A fitted model's guesses for real and hypothetical materials:

compound	space group	method	result
ordered Hg0.4Cd0.6Se	Imm2, #44	ML-r²SCAN	ε_∞ (r2SCAN) 9.0
KYMg4As12Se5S10	P-1	ML-r²SCAN	ion-clamped dielectric constant 6.20
Na3Au5S4	R-3m	ML-HSE	ion-clamped dielectric constant 5.43
CuC6Cl8O4·2H2O	P-1, #2	ML-r2SCAN+rVV10 and HSE06	ion-clamped dielectric constant 2.73
BaSr11Np3S18 (barium strontium neptunium sulfide)	C2/m, #12	ML-r2SCAN and r2SCAN+rVV10	ion-clamped dielectric constant 4.72
AcLaAl2Ag4Te8	P-1, #2	ML-r²SCAN	ε_∞ (r2SCAN) 8.8
K2MgNb3Ga3F22	P3121, #152	ML-HSE	ion-clamped dielectric constant 2.19
Zn18SnSe6S13	R-3	ML-r²SCAN	ε_∞ (r2SCAN) 6.54